Compound	Symmetry	Case	Functional	Remark	Result
cubic ZrRh₃(110)/orthorhombic RuSb₂(110)	-	-	ML-r2SCAN+rVV10 with HSE06 band edges	this method failed a lab check	Schottky barrier to the conduction band 0.00 eV
a-Ga₀.₀₅Si₀.₃₂As₀.₃Se₀.₃₃	-	-	an ML model of a learned potential	-	volumetric mass density 3.75 g/cm^3
ScZrGe₂(0 1 0)	No. 38	-	ML-r2SCAN	-	specific surface energy 1.30 J m-2
a-Si₀.₈₇Ti₀.₁Ta₀.₀₃O₂.₀₂	-	-	ML-r2SCAN	a learned potential made the glass	form. energy -2.94 eV atom⁻¹
CsMoCrO₆	No. 163	-	ML-r2SCAN	-	m_h 4.6 mₑ
ScAlP₂	No. 8	-	ML-HSE06 with spin-orbit coupling where it matters, averaged at 300 K, over all directions	-	HSE06 mean hole effective mass m_h* 0.66 mₑ
a-Al₀.₅₆Zn₀.₂₄Ge₀.₁₃Sn₀.₀₇O₁.₄₈	-	-	ML-r2SCAN+rVV10	a learned potential made the glass	Young's modulus of elasticity 126 GPa
KO2	Cccm	(110) surface	ML-r2SCAN	-	ionization potential 3.64 eV
CsYCdS3	Cmcm	-	ML-HSE06	-	high-frequency dielectric constant 4.39
MnAuTe₄	No. 10	-	ML-r2SCAN+rVV10	-	estimated electronic band gap 0.00 eV
Cr₃SO₈	No. 186	-	ML-r2SCAN+U	-	E_f -1.83 eV atom⁻¹
WMn₂(0 0 1)	No. 69	-	an ML model of the study of adsorption in HSE06+D4 (starting from r2SCAN's structures)	-	ΔE_ads(CO) at the HSE06-D4 level -2.47 eV
PVN2	P4/mmm	-	ML-r2SCAN	-	shear modulus G 146 GPa
a-Zr₀.₇₄Pb₀.₂₃Nb₀.₀₃O₁.₇₈₅	-	-	ML-r2SCAN+rVV10	a learned potential made the glass	energy of formation from the elements -3.22 eV atom⁻¹
Pnma BaCO3(100) on Pnma Ca2Si(100)	-	-	ML-r2SCAN+rVV10 with HSE06 band edges	-	valence-band offset (BaCO₃ minus Ca₂Si) -4.98 eV
trigonal MgCl₂(0001)/cubic Ge(110) stack, coincidence cell 3	-	-	ML-r2SCAN+rVV10 with HSE06 band edges	-	valence-band offset (MgCl₂ minus Ge) -4.32 eV